Approximate values: calculated results with some random noise added.

For reference, the approximate DFT (r2SCAN) (+/0) charge transition level above the VBM for Y on Zr's site next to Y on Zr's site in HfZrO4 (Pc, an ordered alloy) (remark: the host may rearrange around Y_Zr–Y_Zr(+1)) is 0.40 eV.
With the approximate hybrid DFT (HSE06) functional, the (4+/2+) charge transition level above the VBM for the P_C-F_C complex in 4H-SiC (remark: F_C–P_C(+4) may not be converged) works out to 0.5 eV.
Entry for interstitial H in zinc-blende GaAs (F-43m): approximate DFT (r2SCAN) (+/−) charge transition level above the VBM = about 0.46 eV.
Approximate PBE0 (3+/2+) charge transition level above the VBM for C on O's site next to Zr on Al's site in alpha-Al2O3 (R-3c): about 3.19 eV.
Approximate hybrid DFT (HSE06) (5+/4+) charge transition level above the VBM for the Si_Hf-N_O complex in zircon-type HfSiO4 (remark: N_O–Si_Hf(+5) may not be converged; N_O–Si_Hf(+4) may not be converged): about 0.71 eV.
Note on F_O in cubic Y2O3: (+/−) charge transition level above the VBM with approximate DFT (r2SCAN) is about 4.7 eV.
When the Si_Y-Ca_Y complex in cubic Y2O3 (Ia-3) is treated with approximate hybrid DFT (HSE06), the (+/0) charge transition level above the VBM is 0.94 eV.
In approximate DFT (r2SCAN), the (0/−) charge transition level above the VBM associated with Ti on Hf's site next to a vacancy of O in monoclinic HfO2 (P21/c) is 3.59 eV.
